Formula; Method; Valence offset (film less substrate) [eV]
tetragonal ZrO2(001)/orthorhombic Sc2Se3(001) interface; ML-r2SCAN+rVV10 with HSE06 band edges; -3.29